A fitted model's guesses for known or invented materials (not simulated directly):

formula & space group & system & functional & remark & result \\
\hline
YPt2/ZnTe (001) metal-semiconductor junction & - & - & ML-r2SCAN with HSE06 band edges & this method failed a lab check & n-SBH 0.9 eV \\
YHO2 & R-3m & at 300 K & ML-r²SCAN & - & isotopically pure κph 12 W/(m K) \\
Fm-3m TaN(100) on P212121 Ag2GeO3(001) & - & - & ML-r2SCAN+rVV10 with HSE06 band edges & this method failed a lab check & n-SBH 0.1 eV \\
In0.5Ga0.5As0.25P0.75/InP on GaAs(001) & - & - & ML-HSE06 with spin–orbit coupling & this method failed a lab check & valence band offset Ev(In0.5Ga0.5As0.25P0.75) − Ev(InP) 0.0 eV \\